Predictions of a model fitted to DFT for known or invented materials:

ML-DFT-HSE06 run on K2Sn2S5 (C2/c) finished: predicted band gap = 2.5 eV
ML-DFT-HSE06 run on In2SnSe (I-42d), Sn on In's site (remark: further charges may be stable) finished: (1+/0) charge transition level above the VBM = 0.3 eV
ML-r2SCAN+U run on MgNiCrO(PO4)2 (Pnma), (001) face finished: ionization energy = 7.1 eV
ML-DFT-r2SCAN run on ZnRh–SiO2 interface (remark: a learned potential made the glass) finished: work of adhesion W_ad for rigid separation = 0.4 J m⁻²